Surrogate-model predictions for materials that may not exist (not calculations).

When the ThTe2 bilayer is calculated with ML-r²SCAN+rVV10 (remark: this method failed a lab check), the work of separation is 0.255 J/m².